Mg2La/AlGaN2(0001) metal-semiconductor junction / ML-r²SCAN with HSE06 band edges (remark: this method failed a lab check) / electron barrier: 0.9 eV
monoclinic calcium diantimonide (P21/m), Sb and Ca on each other's sites, charge: 0 / ML-r²SCAN+rVV10 / energy to exchange two nearby atoms: 1.9 eV
Dy2GePb3S2 (Pmmn) / ML-r²SCAN+rVV10 (remark: 4f levels left out) / predicted band gap: 0.0 eV
amorphous Sc0.7Nd0.3O1.5/GaN / ML-r²SCAN with hybrid band edges (remark: a learned potential made the glass; this method failed a lab check; 4f levels left out) / electron barrier: 1.6 eV